# ML estimates for possibly hypothetical materials (not first-principles results)

Compound  Symmetry  Case  Functional  Remark  Result
YCoAl4  Pmma  -  ML-r²SCAN  -  estimated band gap 0.0 eV
diamond(110)/HfPt3 interface  -  -  ML-r2SCAN with HSE06 band edges  this method failed a lab check  n-type barrier height 4.2 eV
AlN(10-10)/TaRh3 interface  -  -  ML-r2SCAN with HSE06 band edges  this method failed a lab check  n-type barrier height 2.9 eV
ScAs3Se6  Pm  -  ML-r2SCAN+rVV10  -  modulus of rigidity 16 GPa
ZrCoHC  P4/nmm  (112) surface  ML-r²SCAN  -  surface energy γ 1.9 J m-2
CaYAuTe3  Pnma  Y vacancy, in the growth that favours it most  ML-r2SCAN with HSE06 band edges  further charges may be stable  E_form (EF at midgap) 0.9 eV
Gd8W7Mo5O48  P1  -  ML-r²SCAN  -  heat of formation -2.8 eV per atom
MgHg4Rh3  P4/mmm  -  ML-r²SCAN  -  modulus of rigidity 35 GPa